These notes report only estimates from a machine-learned model of what the named methods would give, not calculations or measurements. Some random noise has been added.

For an interstitial boron atom at the interface of Nb5Si3 on SiGe(001) (remark: an idealized interface), we find the surrogate r2SCAN segregation energy (dopant energy at the best interface site minus that inside the semiconductor) to be -3.7 eV.
The surrogate r2SCAN prediction for the interfacial segregation energy (energy at the preferred interface site, taking the semiconductor interior as zero) of Ti3Cu4 on Si(001) with an interstitial niobium atom at the interface (remark: an idealized interface) is -1.8 eV.
For a system consisting of zinc occupying one Si site at the interface that SiGe(110) forms with Pd2Si (remark: an idealized interface), the surrogate r2SCAN best-site segregation energy (interface minus semiconductor interior) is -1.07 eV.
Within the surrogate r2SCAN approximation, the segregation energy per atom (most stable interface position minus a position inside the semiconductor) for germanium on a host lattice site in the interfacial region of ScGe/Si(110) (remark: an idealized interface) takes the value -0.3 eV.
For an extra fluorine atom between lattice sites at an interface site in the W/Ge(001) stack (remark: an idealized interface), we find the surrogate r2SCAN bulk-to-interface segregation energy to be -0.71 eV.
Entry for Cr (bcc) on Ge(111) with selenium occupying one Ge site at the interface (remark: an idealized interface): surrogate r2SCAN dopant segregation energy = about -1.6 eV.
Modelling one hafnium atom in an interstitial position placed at the Re-on-Si(110) interface (remark: an idealized interface) with surrogate r2SCAN, one finds that the best-site segregation energy (interface minus semiconductor interior) is -3.26 eV.
The surrogate r2SCAN value of the segregation energy (best interface site versus semiconductor bulk, negative values favour pile-up) for the phosphorus-on-Si substitution at the junction of Pt and Si(001) (remark: an idealized interface) is -1.5 eV.
For the best-site segregation energy (interface minus semiconductor interior) of one palladium atom in an interstitial position at the interface of SiGe(110) with an overlayer of ScRh (remark: an idealized interface), surrogate r2SCAN yields about -1.03 eV.
Surrogate r2SCAN best-site segregation energy for the Ni_i defect at the Si(111) face beneath a layer of Zr5Ge3 (Mn5Si3 type) (remark: an idealized interface): -1.83 eV.
Within the surrogate r2SCAN approximation, the solute segregation energy (energy with the dopant at its preferred interface site less that with it in the semiconductor) for an interstitial platinum atom placed at the a-Sc0.9Al0.1O1.5-on-Si(001) interface (remark: an idealized interface; a learned potential made the glass) takes the value -0.6 eV.
Note on a substitutional aluminum atom at the Gd/Si(001) interface (remark: an idealized interface): interfacial segregation energy (energy at the preferred interface site, taking the semiconductor interior as zero) with surrogate r2SCAN is -1.0 eV.
The bulk-to-interface transfer energy (dopant energy at the best interface site minus that in the semiconductor) for a-Zr0.7La0.3O1.85 on Si(001) with the ruthenium interstitial at the interface (remark: an idealized interface; a learned potential made the glass), according to surrogate r2SCAN, is about 0.1 eV.
For the bulk-to-interface segregation energy of an extra zinc atom between lattice sites at the junction of TaIr3 and Si(110) (remark: an idealized interface), surrogate r2SCAN yields about -2.3 eV.
